Estimates, from a fitted model

ML-estimated electrical resistivity [μΩ cm]:
Sc₃MgO: 41.0
BaBiRu: 187
P4/mmm NiC: 34.9
Ti₅N₄O: 35.4
Ca₃Se: 32.7
Ca₅P₁₂Cu₁₉: 33.5